Machine-learning estimates, not calculations

With estimated r2SCAN+rVV10, we obtain for hexagonal WC(10-10) grown on half-Heusler YPtSb(100) (remark: this method failed a lab check: work of separation) a separation work of 2.66 J/m².

Calculations on Pmmn CuTe(001) on Fd-3m TiW(100) [bcc (100)] with estimated r2SCAN+rVV10 yield a separation work of 2.41 J/m².

With estimated r2SCAN+rVV10, we obtain for C15 LuIr2(111) grown on orthorhombic Ag2GeO3(010) (remark: this method failed a lab check: work of separation) a separation work of 3.75 J/m².

Calculations on P63/mmc BaAgP(0001) on P3121 Se(10-10) with estimated r2SCAN+rVV10 yield a separation work of 1.02 J/m².

With estimated r2SCAN+rVV10, we obtain for cubic TiIr3(100) grown on orthorhombic Ba2PdF6(100) (remark: this method failed a lab check: work of separation) a separation work of 1.65 J/m².

With estimated r2SCAN+rVV10, we obtain for C40 NbGe2(10-10) grown on CaCu5-type YCo5(10-10) a separation work of 4.05 J/m².

Calculations on cubic Mo3Ge(111) grown on trigonal CaI2(0001) with estimated r2SCAN+rVV10 (remark: this method failed a lab check: work of separation) yield a separation work of 0.49 J/m².

Calculations on Fm-3m Rh(100) on Pnma FeB(110) with estimated r2SCAN+rVV10 yield a separation work of 4.5 J/m².

With estimated r2SCAN+rVV10, we obtain for monoclinic Co2Al9(001) grown on zinc-blende AlSb(100) (remark: this method failed a lab check: work of separation) a separation work of 2.34 J/m².

Calculations on Os(0001)/CrB-structured YSi(111) with estimated r2SCAN+rVV10 (remark: this method has passed no lab check, and failed one on pairs that react) yield an ideal work of separation (W_sep) of 3.68 J/m².

Calculations on hexagonal CuScO2(11-20) grown on tetragonal ZnGeAs2(100) with estimated r2SCAN+rVV10 yield a separation work of 0.82 J/m².

With estimated r2SCAN+rVV10, we obtain for Rh(001) on HfC(110) (rock salt structure) (remark: this method has passed no lab check, and failed one on pairs that react) an ideal work of separation (W_sep) of 5.36 J/m².

Calculations on cubic Co2MnSi(110) grown on tetragonal TiGa3(001) with estimated r2SCAN+rVV10 yield a separation work of 3.65 J/m².

Calculations on monoclinic HfTe3(001) grown on monoclinic Pb2O3(100) with estimated r2SCAN+rVV10 (remark: this method failed a lab check: work of separation) yield a separation work of 0.37 J/m².

Calculations on β-Ta2N(10-10) grown on hexagonal Mg(0001) with estimated r2SCAN+rVV10 yield a separation work of 2.47 J/m².

Calculations on P4/mmm PdHg(101) on I4/mcm Co2B(101) with estimated r2SCAN+rVV10 yield a separation work of 2.81 J/m².

Calculations on I41md NbAs(001) on Pnma HfSi(210) with estimated r2SCAN+rVV10 yield a separation work of 3.62 J/m².

With estimated r2SCAN+rVV10, we obtain for P63/mmc LiNbO2(0001) on Fm-3m KI(110) a separation work of 0.45 J/m².

Calculations on CuAu(101)/B-terminated aluminium diboride-structured MgB2(10−14) with estimated r2SCAN+rVV10 (remark: this method has passed no lab check, and failed one on pairs that react) yield an ideal work of separation (W_sep) of 2.15 J/m².

Calculations on hcp Tl(10-10) grown on monoclinic La2Si2O7(001) with estimated r2SCAN+rVV10 (remark: this method failed a lab check: work of separation) yield a separation work of 0.57 J/m².

With estimated r2SCAN+rVV10, we obtain for Cr(110) on HfC(001) (rock salt structure) (remark: this method has passed no lab check, and failed one on pairs that react) an ideal work of separation (W_sep) of 3.19 J/m².

With estimated r2SCAN+rVV10, we obtain for kagome CoSn(0001) grown on cubic C(110) (remark: this method failed a lab check: work of separation) a separation work of 4.45 J/m².

With estimated r2SCAN+rVV10, we obtain for D03 Fe3Al(100) grown on orthorhombic Sb2S3(100) (remark: this method failed a lab check: work of separation) a separation work of 2.31 J/m².

With estimated r2SCAN+rVV10, we obtain for Ag(111)/Sr-terminated orthorhombic perovskite-structured SrSnO3(010) (remark: this method failed a lab check: a work of adhesion's change between two substrates) an ideal work of separation (W_sep) of 0.68 J/m².

With estimated r2SCAN+rVV10, we obtain for orthorhombic BaMgF4(010) grown on tetragonal BaTe3(100) a separation work of 0.22 J/m².

With estimated r2SCAN+rVV10, we obtain for P-3m1 Co2AlSi2(0001) on P63/mmc InSe(0001) (remark: this method failed a lab check: work of separation) a separation work of 0.33 J/m².

With estimated r2SCAN+rVV10, we obtain for orthorhombic YSi(010) grown on cubic LaNi2(100) a separation work of 2.13 J/m².

Calculations on trigonal ZrTe2(0001) grown on monoclinic Nb2Se3(10-1) with estimated r2SCAN+rVV10 yield a separation work of 0.33 J/m².

With estimated r2SCAN+rVV10, we obtain for cubic TmAu(100) grown on tetragonal VNi3(112) a separation work of 3.53 J/m².

With estimated r2SCAN+rVV10, we obtain for P4/nmm LaOBr(001) on F-43m CdSe(110) a separation work of 0.31 J/m².

With estimated r2SCAN+rVV10, we obtain for bcc W(100) grown on hexagonal Mg(10-11) a separation work of 3.29 J/m².

Calculations on orthorhombic AlGaN2(110) [wurtzite (10-10)] grown on hexagonal ZnO(10-10) with estimated r2SCAN+rVV10 yield a separation work of 3.5 J/m².